Values estimated by a neural network for possibly hypothetical materials (not first-principles results)

At the ML-r²SCAN with HSE06's shift level, amorphous Ge35Sb24Te41 (remark: a learned potential made the glass; this method failed a lab check) shows a predicted band gap energy by the Tauc method of 0.35 eV.
According to ML-r²SCAN with HSE06's shift, a-Ta$_{0.71}$Ti$_{0.2}$Sr$_{0.09}$O$_x$ (remark: a learned potential made the glass; this method failed a lab check) has a predicted band gap energy by the Tauc method of 4.43 eV.
According to ML-r²SCAN with HSE06's shift, amorphous Hf69C22Al9 oxide (remark: a learned potential made the glass; this method failed a lab check) has a predicted band gap energy by the Tauc method of 5.39 eV.
According to ML-r²SCAN with HSE06's shift, amorphous Si86Ba14 oxynitride with 50% N (remark: a learned potential made the glass; this method failed a lab check) has a predicted band gap energy by the Tauc method of 4.88 eV.
At the ML-r²SCAN with HSE06's shift level, a-Al$_{0.51}$Sr$_{0.36}$Lu$_{0.13}$O$_x$ (remark: a learned potential made the glass; this method failed a lab check) shows a predicted band gap energy by the Tauc method of 5.08 eV.
According to ML-r²SCAN with HSE06's shift, a-Se$_{0.57}$Ba$_{0.36}$Ge$_{0.07}$ (remark: a learned potential made the glass; this method failed a lab check) has a predicted band gap energy by the Tauc method of 2.27 eV.
At the ML-r²SCAN with HSE06's shift level, a-Te$_{0.34}$La$_{0.27}$Zr$_{0.22}$Pb$_{0.17}$O$_x$ (remark: a learned potential made the glass; this method failed a lab check) shows a predicted band gap energy by the Tauc method of 3.62 eV.
According to ML-r²SCAN with HSE06's shift, amorphous Al48La37Ta15 oxynitride with 50% N (remark: a learned potential made the glass; this method failed a lab check) has a predicted band gap energy by the Tauc method of 3.58 eV.